README: all listed values are machine-learned estimates of what the stated method would give and should not be cited as calculations or measurements. Some random noise has been added.

The ML-estimated r2SCAN+rVV10 number for the impurity-modified work of separation of the Pt(111)/antifluorite-structured Li$_2$O(111) interface after the addition of B at a coverage of 0.89 ML (remark: this method failed a lab check: a work of adhesion's change between two substrates) is about 1.4 J/m2.
ML-estimated r2SCAN+rVV10 puts the interfacial work of separation (both surfaces relaxed, impurity retained by the one that binds it more strongly) for CoAl(110) in contact with γ-LiAlO2-structured LiAlO$_2$(100) across an interface containing an amount of H equivalent to 0.39 ML (remark: this method failed a lab check: a work of adhesion's change between two substrates) at about 0.5 J/m2.
In this work, the relaxed separation work (lower of the values for leaving the impurity on the film or on the substrate) for Ni(001) on delafossite-structured PtCoO$_2$(01$\bar{1}$2) with 12.3 atoms of O per square nanometre between them (remark: not checked against measurements) at the ML-estimated DFT-r2SCAN level is about 1.32 J/m2.
With ML-estimated DFT-r2SCAN, the work of separation for a film of Pb(001) on β-YF3-structured YF$_3$(001) with 1.50 ML of Mn at the interface (remark: not checked against measurements) is 0.0 J/m2.
For the work of adhesion (energy per area to part the interface into relaxed surfaces, leaving the impurity where the energy is lower) of the Al(111)-on-wurtzite-structured AlN(10$\bar{1}$0) interface carrying Mn at 1/3 monolayer coverage (remark: this method failed its lab check), ML-estimated r2SCAN+rVV10 yields 2.1 J/m2.
Property: separation energy per unit area (after relaxation, impurity kept on the side that minimizes the energy); system: the interface between Ag(001) and SiO$_2$(0001) (quartz type) containing 7.8e14 atoms/cm² of S (remark: this method failed a lab check: a work of adhesion's change between two substrates); ML-estimated r2SCAN+rVV10 value: 0.4 J/m2.
In the ML-estimated r2SCAN+rVV10 description of a layer of Ag(001) on a substrate of Al-ended 211 MAX-structured Ti$_2$AlC(0001) with 8.3 atoms of S per square nanometre sandwiched between them (remark: this method has passed no lab check, and failed one on pairs that react), the relaxed separation work (lower of the values for leaving the impurity on the film or on the substrate) is 0.6 J/m2.
Next is the Ta(110)/orthorhombic perovskite-structured YAlO$_3$(100) interface with a sheet density of 3.9e14 B atoms per cm² (remark: not checked against measurements), where ML-estimated DFT-r2SCAN puts the impurity-modified work of separation at about 1.62 J/m2.
Estimated work of adhesion (energy per area to part the interface into relaxed surfaces, leaving the impurity where the energy is lower) for Pt(111) on ZrO$_2$(001) (tetragonal zirconia type) with Si at an areal density of 7.7 nm^-2 trapped beneath the film (remark: this method failed a lab check: a work of adhesion's change between two substrates) (ML-estimated r2SCAN+rVV10): about 1.3 J/m2.
The value we adopt for the ML-estimated r2SCAN+rVV10 relaxed separation work (lower of the values for leaving the impurity on the film or on the substrate) of the K(110)-on-Co2Si-structured Ni$_2$Si(100) interface carrying 2.50 ML of Mg (remark: this method has passed no lab check, and failed one on pairs that react) is about 0.9 J/m2.
What does ML-estimated r2SCAN+rVV10 give for the relaxed separation work (lower of the values for leaving the impurity on the film or on the substrate) of Os(0001) on fluorite-structured CaF$_2$(111) with Si impurities at 5.6e14 cm⁻² where the two meet (remark: this method failed a lab check: a work of adhesion's change between two substrates)? 0.47 J/m2.
Using ML-estimated r2SCAN+rVV10, we find that the relaxed separation work for an overlayer of Pt(111) on orthorhombic perovskite-structured LaInO$_3$(001) with 12.3 O atoms per square nanometre at the buried interface (remark: this method failed a lab check: a work of adhesion's change between two substrates) is 1.1 J/m2.
Applied to Os(0001) on B-type pentoxide-structured Nb$_2$O$_5$(111) with S at 2.0 atoms per nm² where the two meet (remark: not checked against measurements), ML-estimated DFT-r2SCAN gives the work of separation after relaxation as 0.14 J/m2.
What does ML-estimated DFT-r2SCAN give for the relaxed work of separation (impurity left on the energetically preferred surface) of rutile-structured SnO$_2$(101) coated with Pt(111), with C at 6.4 atoms per nm² at the boundary (remark: not checked against measurements)? 1.3 J/m2.
Our ML-estimated DFT-r2SCAN estimate of the work of separation for Re(0001) on monoclinic tungsten trioxide-structured WO$_3$(010) with F at a dose of 4.5e14 cm^-2 trapped beneath the film (remark: not checked against measurements) is 0.98 J/m2.
This section concerns rock salt-structured KBr(001) covered first with 4.1e14 O atoms per square centimetre and then with Rh(111) (remark: this method failed a lab check: a work of adhesion's change between two substrates), whose relaxed film-substrate work of separation in ML-estimated r2SCAN+rVV10 is 0.7 J/m2.
In the ML-estimated r2SCAN+rVV10 description of the Ir(111)/ZrO$_2$(101) (tetragonal zirconia type) boundary decorated with 11.0 atoms of Zr per square nanometre (remark: this method failed a lab check: a work of adhesion's change between two substrates), the work of separation (relaxed separated slabs minus the joined interface, per unit area, with the impurity on its preferred side) is 2.52 J/m2.
Our ML-estimated r2SCAN+rVV10 estimate of the relaxed separation work (lower of the values for leaving the impurity on the film or on the substrate) for Al(111) bonded to molybdenum disilicide-structured MoSi$_2$(001) with 7.3 atoms of N per square nanometre in between (remark: this method has passed no lab check, and failed one on pairs that react) is 2.01 J/m2.
